Output of a DFT surrogate for possibly hypothetical materials (not first-principles results).

[ML-r2SCAN+D4] Ta₆PoTe₂O₁₈ (P-1, No. 2) (remark: without LO-TO splitting): ω_max(Γ) = 930 cm-1